Estimated by a model fitted to DFT

β-Ga₂O₃ (C2/m, No. 12), Sc substituting for Ga neighboring Zn substituting for Ga (Sc_Ga–Zn_Ga) by ML-HSE06 hybrid DFT => binding energy (positive if bound) for (Sc_Ga-Zn_Ga)• formed from Sc_Ga× + Zn_Ga• 0.05 eV
wurtzite AlN (P63mc), Fe on Al's site next to interstitial vanadium (V, which isn't a vacancy) by ML-predicted HSE06 hybrid DFT => binding energy (positive if bound) for (Fe_Al-vanadiumᵢ)• formed from Fe_Al× + vanadiumᵢ• 1.43 eV